# Predictions of a model fitted to DFT for known or invented materials (not first-principles results)

Compound, Space group, Method, Energy distance to the next-lowest conduction band with the same spin orientation [eV]
tetragonal K2MnCl2F2, "I4/mmm, tetragonal", ML-DFT-r2SCAN, 0.48
tetragonal Li2MgPuF8, "I-4m2, tetragonal", ML-DFT-r2SCAN, 0.08
monoclinic Zn2FeH6, "C2/c, monoclinic", ML-r²SCAN+U, 0.15
NiPbF4, P-1, ML-r²SCAN+U, 0.03
triclinic Si26H22Cu3Br8O10, "P-1, triclinic", ML-r²SCAN+rVV10, 0.22
Cs18KPuCl21, P1, ML-r²SCAN+rVV10, 0.23
tetragonal CuCrTiO4, "P4122, tetragonal", ML-r²SCAN+U, 0.00
Ni2Ca3Si(AsO4)6, P1, ML-r²SCAN+U, 0.49
rhombohedral Rb3EuI6, "R3, rhombohedral", ML-r²SCAN+rVV10, 3.66
monoclinic Ba2LaOsO6, "P21/c, monoclinic", ML-DFT-r2SCAN, 0.36
ZnMn2(PO4)2F2, P1, ML-r²SCAN+U, 0.35
tetragonal MnCaF4, "I41md, tetragonal", ML-r²SCAN+U, 1.43
triclinic Mn2(PO4)(P2O7), "P-1, triclinic", ML-r²SCAN+U, 0.18
monoclinic BiCrBr6, "C2, monoclinic", ML-r²SCAN+U+rVV10, 0.04
monoclinic Pb2V5O8(PO4)4, "Cm, monoclinic", ML-r²SCAN+U, 0.03
tetragonal C6H10Co2N20, "I41/a, tetragonal", ML-r²SCAN+rVV10, 0.01